These calculated values have been blurred a little, so none is exact

Crystal  Symmetry  Case  Theory  Result
hafnon (hafnium orthosilicate)  -  O vacancy paired with an O vacancy  approximate DFT-HSE06  charge-state transition level (−3/−2) under the CBM 0.51 eV
hafnium zirconate  Pc, monoclinic  F on the O site paired with W on the Hf site, an ordered alloy  approximate DFT-HSE06  charge-state transition level (−1/0) under the CBM 0.59 eV
4H-carborundum  -  Si-on-C antisite paired with vanadium on the Si site  approximate DFT-HSE06  charge-state transition level (−1/0) under the CBM 0.74 eV